Properties predicted by machine learning

compound & theory & remark & work of interfacial separation [J m⁻²] \\
\hline
YSi (001) (Cmcm) deposited on InSe (0001) (R3m) & ML-r2SCAN+rVV10 & this method failed a lab check & 0.69 \\
C2/m Hf2Te(100) on I4/mmm SrO2(001) & ML-r2SCAN+rVV10 & this method failed a lab check & 5.23 \\
MgAl2O4 (111) (Fd-3m) deposited on PbO (100) (Pbcm) & ML-r2SCAN+rVV10 & this method failed a lab check & 1.23 \\
R-3m CaCN2(11-20) on P3121 Te(10-10) & ML-r2SCAN+rVV10 & this method failed a lab check & 0.35 \\
MoP (0001) (P-6m2) deposited on Ba3TiS5 (001) (I4/mcm) & ML-r2SCAN+rVV10 & this method failed a lab check & 1.46 \\
P63/mcm Hf5Al3N(10-11) on P-3m1 CaMg2As2(10-11), fit 2 & ML-r2SCAN+rVV10 & this method failed a lab check & 1.46 \\
Co2B (110) (I4/mcm) deposited on SiC2N4 (111) (Pn-3m) & ML-r2SCAN+rVV10 & this method failed a lab check & 1.69 \\
P-3m1 TiTe2(0001) on Pm-3m LaPd3(100) & ML-r2SCAN+rVV10 & this method failed a lab check & 1.68 \\